Na3LiW2Mo4Te8 (P-1), neutral Te vacancy, Te-rich by ML-r2SCAN → defect formation energy 2.80 eV
LiAgTe (No. 216), neutral Te vacancy defect, tellurium-rich environment by ML-HSE06+D3 → defect formation energy 2.62 eV
RuPbSe (No. 198), neutral Se vacancy defect, selenium-rich environment by ML-r2SCAN → defect formation energy 3.01 eV
Be₄AlC₂HS (No. 194), neutral C vacancy defect, carbon-rich environment by ML-r2SCAN+rVV10 → defect formation energy 3.07 eV
Fe₆Ir₈Ru₄Pt₃ (No. 149), neutral Ir vacancy defect, iridium-rich environment by ML-r2SCAN → defect formation energy 1.65 eV
BiGa₂Al(BO₃)₄ (No. 5), neutral Al vacancy defect, aluminum-rich environment by ML-r2SCAN → defect formation energy 13.36 eV
Al₁₆Si₈TeSe₇ (No. 82), neutral Si vacancy defect, silicon-rich environment by ML-r2SCAN+rVV10 → defect formation energy 2.57 eV
Sc2CuGa8 (P4/mmm), neutral Ga vacancy, Ga-rich by ML-r2SCAN → defect formation energy 0.13 eV
MoSiP₃ (No. 164), neutral Si vacancy defect, silicon-rich environment by ML-r2SCAN → defect formation energy 2.37 eV
SrMnSiO₅ (No. 2), neutral O vacancy defect, oxygen-rich environment by ML-r2SCAN → defect formation energy 2.31 eV
YSbS (No. 62), neutral Sb vacancy defect, antimony-rich environment by ML-r2SCAN+rVV10 → defect formation energy 0.70 eV
DyPd₄Si₃ (No. 123), neutral Pd vacancy defect, palladium-rich environment by ML-r2SCAN → defect formation energy 1.70 eV
BiSiNbO₆ (No. 33), neutral O vacancy defect, oxygen-rich environment by ML-r2SCAN+U → defect formation energy 4.85 eV
Na₂CuO₂ (No. 71), neutral O vacancy defect, oxygen-rich environment by ML-r2SCAN → defect formation energy 3.20 eV
HfNi2S3 (Immm), neutral S vacancy, S-rich by ML-r2SCAN → defect formation energy 2.90 eV
Tl3BeCl5 (I4/mcm), neutral Cl vacancy, Cl-rich by ML-r2SCAN+rVV10 → defect formation energy 3.80 eV